Neural-network predictions for real and hypothetical materials (not first-principles results).

| crystal | symmetry | functional | mean electron mass [electron masses] |
|---|---|---|---|
| K2Zn10Ag3Br25 | P1 | ML-r²SCAN+rVV10 | 0.37 |